Please note that all values here are machine-learned estimates of the indicated method's results, not actual calculations or measurements. Some random noise has been added.

Next is the CuZn(110)-on-wurtzite-type GaN(10-10) interface carrying 3.0e14 atoms/cm² of chlorine (remark: not checked against measurements), where ML-estimated r2SCAN puts the relaxed adhesion energy (work per area to split the interface, minimized over which surface keeps the impurity) at 0.67 J m⁻².
The ML-estimated r2SCAN segregation energy per atom (most stable interface position minus a position inside the semiconductor) for an extra cobalt atom between lattice sites at the Os/SiGe(100) interface (remark: an idealized interface) is -2.6 eV.
Property: E$_b$ for neutral pair from neutral constituents (positive = bound); system: F on Ge's site next to interstitial Ta in zinc-blende SiGe (F-43m, an ordered alloy); ML-estimated HSE06 value: 2.6 eV.
The ML-estimated HSE06 functional places the association energy (neutral pair from neutral constituents, positive if bound) for Bi on O's site next to interstitial Sc in hexagonal La2O3 (P-3m1) at 3.43 eV.
For the relaxed work of adhesion of rutile-type SnO2(101) coated with CuAu(101), with nitrogen impurities at 3.7e14 cm⁻² at the boundary (remark: not checked against measurements), ML-estimated r2SCAN yields about 1.02 J m⁻².
Turning to the Fe$_{\mathrm{i}}$–Na$_{\mathrm{i}}$ complex in zinc-blende GaSb, the ML-estimated HSE06 association energy (isolated defects minus complex) for neutral defects amounts to 0.88 eV.
Turning to ruthenium at an interstitial site at the Si(100) face beneath a layer of Mo3Ge (remark: an idealized interface), the ML-estimated r2SCAN solute segregation energy (energy with the dopant at its preferred interface site less that with it in the semiconductor) amounts to -2.68 eV.
The ML-estimated r2SCAN result for the work of separation of Ru(0001) on Si3N4(10-10) (β-silicon nitride type) with 3.4 fluorine atoms per square nanometre between them (remark: not checked against measurements) is 0.0 J m⁻².
The value we adopt for the ML-estimated r2SCAN dopant segregation energy of the chromium interstitial in the interfacial region of Rh (fcc)/SiGe(100) (remark: an idealized interface) is -1.9 eV.
When a single sodium interstitial bound to the Si4V cluster in diamond-cubic Ge (#227) is treated with ML-estimated HSE06, the incremental binding energy (separate cluster and interstitial minus the combined complex, all neutral) is 1.19 eV.
For reference, the ML-estimated HSE06 binding energy (positive if they attract) (between neutral defects) for a defect pair of a substitutional boron dopant and a substitutional calcium dopant in diamond cubic silicon is 0.91 eV.
ML-estimated HSE06 predicts the binding energy (energy released when two neutral defects form a neutral pair) for a vacant Se site with fluorine substituting for Se as its nearest neighbour in MoSe2 monolayer to be 0.6 eV.
ML-estimated HSE06 binding energy (positive if they attract) (between neutral defects) for the oxygen–platinum complex (O(Ge)–Pt(i)) in diamond-cubic germanium (Fd-3m): 1.9 eV.
The predicted work of adhesion (energy per area to part the interface into relaxed surfaces, leaving the impurity where the energy is lower) for Mo(110) on Ti-terminated tetragonal perovskite-type PbTiO3(100) with 6.1 atoms/nm² of chlorine where the two meet (remark: this method failed a lab check: a work of adhesion's change between two substrates), using ML-estimated r²SCAN+rVV10, is 0.60 J m⁻².
The best-site segregation energy (interface minus semiconductor interior) obtained with ML-estimated r2SCAN for interstitial gold at the Ge(100) face beneath a layer of W (bcc) (remark: an idealized interface) is -2.0 eV.
The table lists the ML-estimated r²SCAN+rVV10 impurity-modified work of separation for Ru(0001) in contact with matlockite-type BiOCl(001) across an interface containing nitrogen at an areal density of 7.3 nm^-2 (remark: this method failed a lab check: a work of adhesion's change between two substrates) as 0.18 J m⁻².
Entry for tellurium occupying one Si site at the interface between Yb and Si(110) (remark: an idealized interface): ML-estimated r2SCAN dopant segregation energy (positive if the dopant prefers the semiconductor interior to every interface site) = -2.9 eV.
The ML-estimated r²SCAN+rVV10 value of the relaxed work of separation (impurity left on the energetically preferred surface) for the Sb(0001)-on-CuAl2-type W2B(101) interface carrying 3.9 atoms/nm² of zirconium (remark: this method has passed no lab check, and failed one on pairs that react) is about 2.8 J m⁻².
